- Be2BiBr8Cs [R-3, #148]: ML-r²SCAN+rVV10 mean electron mass 2.76 m_e
- BiCrSe3 [Pnma, #62]: ML-r2SCAN mean electron mass 0.82 m_e
- As3CaKNaNb [Pnma, #62]: ML-r²SCAN+rVV10 mean electron mass 0.94 m_e
- CsDyNiWO6 [P21]: ML-r²SCAN+U mean electron mass 9.0 m_e
- Mg3PSb [Pnma, #62]: ML-r²SCAN+rVV10 mean electron mass 0.35 m_e
- Au3Rb3Se13Zr [C2/c, #15]: ML-r²SCAN+rVV10 mean electron mass 0.88 m_e
- MnPO3F·2H2O [P-1, #2]: ML-r²SCAN+U mean electron mass 0.50 m_e
- HfTiO4 (hafnium titanate) [Cccm, #66]: ML-r²SCAN+U mean electron mass 1.74 m_e
- CsF3O2W [Imma, #74]: ML-r2SCAN mean electron mass 4.0 m_e
- F12KRh3Tl2 [R-3m, #166]: ML-r2SCAN mean electron mass 4.3 m_e
- BeSiN2 (beryllium silicon nitride) [I-42d, #122]: ML-r2SCAN mean electron mass 0.41 m_e
- BaCr2SbO10 [P-1]: ML-r2SCAN mean electron mass 15.3 m_e